Machine-learning estimates, not calculations

ML-estimated HSE06 gives the nearest-neighbour pair of one B atom in place of a host Ga atom and a single Co interstitial in wurtzite GaN a defect-pair binding energy for B_Ga(0) + Co_i(+3) → B_Ga–Co_i(+3) of 1.38 eV.
ML-estimated HSE06 predicts that I on the O sublattice immediately neighbouring C occupying one O site in polar orthorhombic HfO2 has a Fermi-level-dependent binding energy at mid-gap of 1.31 eV.
surrogate HSE06 predicts that C on O's site next to interstitial Na in α-Al2O3 has a neutral-state association energy of 5.23 eV.
surrogate r2SCAN gives Bi on the C site paired with a C vacancy, q = -1 in 3C-SiC an activation energy for migration of 5.47 eV.